These calculated values have been blurred a little, so none is exact.

The approximate HSE06 hybrid DFT prediction for the pair binding energy for neutral defects (energy cost of separating the pair) of Ga on Si's site next to interstitial Co in diamond cubic Si (Fd-3m) is about 1.8 eV.
For ZrS3 on ZrNCl, we find the approximate r2SCAN+rVV10 with HSE06 band edges conduction band offset ΔE_c (positive if lower in ZrNCl) to be -0.1 eV.
This section concerns a F–N defect pair (F_O–N_O) in monoclinic hafnia, whose transition level ε(−/0) measured from the VBM in approximate PBE0 is about 6.88 eV.
The energy of partitioning from GaN into AlN for oxygen occupying the nitrogen site at the boundary between the AlN layer and the underlying GaN(0001) (2.85·10¹⁴ at./cm²), according to approximate HSE06 hybrid DFT, is about 0.57 eV.
The table lists the approximate r2SCAN+rVV10 with HSE06 band edges valence band offset ΔE_v (positive if lower in Bi₂Te₂S) for a bilayer with Bi₂Te₂S on top of GeBi₂Te₄ (remark: this method failed a lab check: barrier for holes) as about 0.77 eV.
At the approximate r2SCAN (VASP, on a learned potential's structure, cutoff ev: 450, mesh ang: 32) level, the GB segregation energy E_seg per defect for a Σ27(115) grain boundary in Ir with B at interstitial site 1, substitutional S at the loose site and substitutional Si at the tight site is about -1.65 eV.
For the Fe-on-Al or Fe-on-Ga substitutional defect at the interface of Al₀.₅Ga₀.₅As on (001) GaAs (1.56·10¹⁴ at./cm²), the approximate r2SCAN meta-GGA energy for Al-site substitution in the Al₀.₅Ga₀.₅As interior with respect to the main interfacial site is 0.1 eV.
Here the transition level ε(3−/2−) measured from the VBM for a Si–Ti defect pair (Si_Hf–Ti_Hf) in HfSiO₄ (hafnium silicate) (I4₁/amd) is given by approximate PBE0 as 6.41 eV.
